These calculated values have been blurred a little, so none is exact

Task: estimate the approximate HSE result for a N–W defect pair (N_O–W_Hf) in HZO [Pc] (alloy with ordered site occupancy) (remark: some electrons of N_O–W_Hf(-4) may be the host's own; some electrons of N_O–W_Hf(-5) may be the host's own; N_O–W_Hf(-5) may not be converged; a level of N_O–W_Hf may be missing).
Answer: E(4-/5-) - E_VBM 5.38 eV

Task: estimate the approximate HSE result for a Sn–vacancy defect pair (Sn_Ga–V_Ga) in gallium nitride.
Answer: E(0/-) - E_VBM 1.29 eV

Task: estimate the approximate HSE result for a C–Y defect pair (C_O–Y_Hf) in ferroelectric orthorhombic hafnium oxide.
Answer: E(+/0) - E_VBM 3.12 eV